Learned estimates of DFT results for real and hypothetical materials (not calculations).

Compound, Symmetry, System, Method, Result
GaInAg2S4, I-4, -, ML-DFT-r2SCAN, "average LTC at room temperature excluding isotope scattering, from r2SCAN Boltzmann transport calculations 0.81 W/m-K"
ZnSeO4, Cmcm, -, ML-DFT-r2SCAN, "average LTC at room temperature excluding isotope scattering, from r2SCAN Boltzmann transport calculations 3.4 W/m-K"
Pa2O5 (protactinium(V) oxide), P21, at 300 K, ML-DFT-r2SCAN, kL (no isotope scattering) 4.2 W/m-K
Tl3B3S10, P-1, temperature: 300, ML-r2SCAN+rVV10, "average LTC at room temperature excluding isotope scattering, from r2SCAN Boltzmann transport calculations 0.49 W/m-K"
Ni2GeO4 (nickel germanate), Fd-3m, at 300 K, ML-r2SCAN+U, kL (no isotope scattering) 40 W/m-K
MgLa2S4, Pnma, at 300 K, ML-r2SCAN+rVV10, kL (no isotope scattering) 2.35 W/m-K
Cr2GeO4, Fd-3m, -, ML-DFT-r2SCAN, "average LTC at room temperature excluding isotope scattering, from r2SCAN Boltzmann transport calculations 17.4 W/m-K"
PdKRbS2, Imm2, at 300 K, ML-r2SCAN+rVV10, kL (no isotope scattering) 2.64 W/m-K